The numbers that follow are not calculations or measurements: all are machine-learned estimates of what the specified method would give. Some random noise has been added.

Result for the Ag(001)/scheelite-type HfGeO4(001) junction incorporating 1.4e15 C atoms per square centimetre (remark: this method failed a lab check: a work of adhesion's change between two substrates), ML-r2SCAN+rVV10 level, work of separation: 0.56 J/m².
The ML-r2SCAN relaxed separation work (lower of the values for leaving the impurity on the film or on the substrate) for ZrN(110) (rock salt structure) coated with Cr(110), with N impurities at 2.3e14 cm⁻² at the boundary (remark: not checked against measurements) is 3.4 J/m2.
Evaluating the relaxed work of separation for an interface holding 10.8 O atoms per square nanometre between Sb(0001) and TaN-ended Ta2N(-12-11) (ε-Fe2N structure) (remark: this method has passed no lab check, and failed one on pairs that react) with ML-r2SCAN+rVV10 gives about 0.4 J/m2.
When the Au(001)/PtCoO2(01-12) (delafossite structure) interface with Cr impurities at 1.3e15 cm⁻² (remark: this method has passed no lab check, and failed one on pairs that react) is treated with ML-r2SCAN+rVV10, the interfacial work of separation is 3.23 J/m2.
The ML-r2SCAN+rVV10 value of the work of separation for the Nb(110)/Zr-ended orthorhombic perovskite-type CaZrO3(010) interface after the addition of an amount of B equivalent to 1/2 ML (remark: this method failed a lab check: a work of adhesion's change between two substrates) is 1.98 J/m2.
What does ML-r2SCAN give for the relaxed separation work of Rh(111) deposited over 1/4 ML of H on Hf-ended orthorhombic perovskite-type SrHfO3(101) (remark: not checked against measurements)? 1.0 J/m².
With ML-r2SCAN+rVV10, the relaxed interfacial work of separation for the Ag(001)/Si-ended V3Si(111) (A15 structure) junction incorporating P at a dose of 7.9e14 cm^-2 (remark: this method has passed no lab check, and failed one on pairs that react) is 1.2 J/m2.
Question: For TiN(001) on PtSi(011) (MnP structure) with 5.1 Mn atoms per square nanometre where the two meet (remark: this method has passed no lab check, and failed one on pairs that react), what is the impurity-modified work of separation in ML-r2SCAN+rVV10? Answer: 2.8 J/m².
Q: What is the ML-r2SCAN relaxed interfacial work of separation for a film of Pd(001) on YTaO4(010) (M′-fergusonite structure) with F at a dose of 1.0e15 cm^-2 at the interface (remark: not checked against measurements)? A: 0.7 J/m2.
For the separation energy per unit area (after relaxation, impurity kept on the side that minimizes the energy) for Au(111) in contact with MnP-type PdSi(111) across an interface containing a sheet density of 1.4e15 Cl atoms per cm² (remark: not checked against measurements), the ML-r2SCAN value is about 0.9 J/m².
In the case of the Ag(111)/Si2N2O(010) (sinoite structure) junction incorporating an amount of S equivalent to 0.83 ML (remark: not checked against measurements), the film-substrate work of separation (including relaxation, with the impurity remaining on the surface where it is more stable) from ML-r2SCAN is 0.5 J/m2.
The table lists the ML-r2SCAN relaxed interfacial work of separation for the Au(001)/lithium niobate-type LiTaO3(10-10) interface with Al at a coverage of 1.06 ML (remark: not checked against measurements) as 1.2 J/m2.
With ML-r2SCAN+rVV10, the work of adhesion (energy per area to part the interface into relaxed surfaces, leaving the impurity where the energy is lower) for β-YF3-type YF3(010) covered first with 3.6 O atoms per square nanometre and then with Mo(110) (remark: this method failed a lab check: a work of adhesion's change between two substrates) is 0.7 J/m2.
